Machine-learning estimates, not calculations

At the ML-estimated HSE06 level, a C-on-Al substitution complexed with the Co interstitial in AlN (remark: shallow levels aren't counted) shows a (2-/3-) triple acceptor level above the valence band of 5.36 eV. According to ML-estimated HSE06, a Lu-on-Al substitution complexed with a N-on-O substitution in corundum (Al$_2$O$_3$) has a binding energy for Lu$_\text{Al}^{×}$ + N$_\text{O}$′ -> (Lu$_\text{Al}$–N$_\text{O}$)′ (> 0 is attractive) of -0.2 eV. At the surrogate HSE06 level, a Cl-on-C substitution complexed with a Ti-on-Si substitution in 4H-SiC (remark: shallow levels aren't counted) shows a (3+/2+) triple donor level above the valence band of 1.33 eV. According to ML-HSE06, a Mg-on-W substitution complexed with a Ti-on-W substitution in tungstenite (WS$_2$) (P6$_3$/mmc) (remark: shallow levels aren't counted) has a (1-/2-) double acceptor level above the valence band of 0.79 eV. According to estimated HSE06, a Si-on-As substitution complexed with the Li interstitial in GaAs has a binding energy for Si$_\text{As}$′ + Li$_\text{i}^{•}$ -> (Si$_\text{As}$–Li$_\text{i}$)$^{×}$ (> 0 is attractive) of 0.37 eV. According to ML-predicted r²SCAN, Vac$_\text{Ti}$-mediated Zn$_\text{Ti}$ diffusion in rutile TiO$_2$ (4- charge state) has a migration barrier of 1.74 eV. According to surrogate r²SCAN, Vac$_\text{Ti}$-mediated H$_\text{Ti}$ diffusion in C54 TiSi$_2$ has a migration barrier of 2.38 eV. According to ML-predicted HSE06, a B-on-Si substitution complexed with a Ni-on-Ge substitution in zinc blende SiGe (F-43m) (modeled as an ordered alloy) (remark: shallow levels aren't counted) has a (1-/2-) double acceptor level above the valence band of 0.95 eV. According to surrogate HSE06, a Na-on-Zr substitution complexed with an Y-on-Hf substitution in HfZrO$_4$ (Pc) (modeled as an ordered alloy) (remark: shallow levels aren't counted) has a (0/1-) acceptor level above the valence band of 1.01 eV. At the ML-estimated HSE06 level, a Fe-on-Si substitution complexed with a K-on-Si substitution in Si$_2$N$_2$O (Cmc2$_1$) (remark: shallow levels aren't counted) shows a (1-/2-) double acceptor level above the valence band of 2.16 eV. According to surrogate HSE06, a Ti-on-Sn substitution complexed with the C interstitial in alpha-SnO has a binding energy for p-type limit, E$_F$ = E$_v$ (> 0 is attractive) of 0.36 eV. At the ML-estimated r²SCAN level, Re hopping between interstitial positions in hexagonal BN (2+ charge state) shows a migration barrier of 0.77 eV. At the ML-predicted HSE06 level, a Zr-on-Sc substitution complexed with the N interstitial in bixbyite Sc$_2$O$_3$ (remark: shallow levels aren't counted) shows a (4+/3+) transition level above the valence band of 0.51 eV. According to ML-predicted HSE06, a Si-on-Hf substitution complexed with the Ni interstitial in monoclinic HfO$_2$ (remark: shallow levels aren't counted) has a (2+/1+) double donor level above the valence band of 2.28 eV. According to surrogate HSE06, an Al substitutional complexed with a Zn substitutional in Ge (remark: shallow levels aren't counted) has a (2-/3-) triple acceptor level above the valence band of 0.52 eV. At the ML-predicted HSE06 level, a vacancy of Ga next to interstitial Co in beta-Ga2O3 (C2/m) (remark: shallow levels aren't counted) shows a (1-/2-) double acceptor level above the valence band of 3.9 eV.